Estimates, from a fitted model

For each compound: ML-estimated band gap [eV]; ML-estimated highest phonon frequency [cm-1]; ML-estimated static dielectric constant
zinc cadmium phosphide (Zn$_{1.96}$Cd$_{1.04}$P$_{2}$), 1.06 304 25
indium gallium nitride (In$_{0.21}$Ga$_{0.79}$N), 2.59 712 10
SnTe0.9Cu0.1, 0.34 113 76
rubidium lutetium selenide (RbLu$_{7}$Se$_{11}$), 1.82 214 14
Al0.832In0.168As0.31Sb0.69, 1.51 356 12
Ba$_{2}$ZnTeO$_{6}$ (P2$_{1}$/c, No. 14), 3.64 717 16
SnHg$_{2}$Ge$_{3}$Se$_{9}$, 1.64 313 20
MgAg$_{2}$GeSe$_{4}$ (I222, No. 23), 1.85 313 9
lanthanum lutetium oxide (La$_{5}$Lu$_{3}$O$_{12}$), 5.36 604 25
lutetium selenide (Lu$_{2}$Se$_{3}$) (R$\bar{3}$c, No. 167), 2.46 196 14
copper magnesium oxide (Cu$_{0.8}$Mg$_{0.2}$O), 1.30 599 11
Cu$_{3}$NbS$_{3.98}$Se$_{0.02}$, 2.59 432 6.1
sodium iron gallium fluoride (NaFe$_{0.99}$Ga$_{0.01}$F$_{3}$), 4.59 511 8
NaSb(SO$_{3}$)$_{2}$, 4.25 1046 10
praseodymium tungsten oxide (Pr$_{2}$WO$_{6}$), 3.59 847 21
aluminum manganese nitride (Al$_{0.93}$Mn$_{0.07}$N), 5.02 811 10
Li1.98Na0.02O, 7.18 563 7.9
Na1.9K0.1MgGe, 0.67 272 20
K$_{4}$Al$_{4}$Si$_{11.4}$P$_{7.6}$, 1.56 538 12
NiO0.98F0.02, 3.86 433 12
Sc2O0.57Se2.43, 1.46 402 20
KSnP, 1.06 307 11
barium calcium osmium oxide (BaCaOs$_{2}$O$_{7}$), 0.30 773 24
chromium manganese selenide (Cr$_{0.38}$Mn$_{0.62}$Se), 1.55 260 15
ordered NaAl$_{0.5}$Ga$_{0.5}$O$_{2}$, 5.30 784 7.6
ZnIn$_{2}$Se$_{1.4}$Te$_{2.6}$, 1.50 207 11
NaLaAgAs$_{3}$Se$_{7}$, 1.42 246 31
KCu2Cl3O13, 2.80 1284 5.8
Mg(NH$_{3}$)$_{2}$I$_{2}$, 4.51 2735 5.9
Bi$_{0.16}$Sb$_{1.84}$Se$_{3}$, 1.03 219 90
ZnGe(BO3)2, 5.78 1236 10
lithium aluminum indium oxide (Li$_{5}$Al$_{0.97}$In$_{0.03}$O$_{4}$), 6.69 794 7.6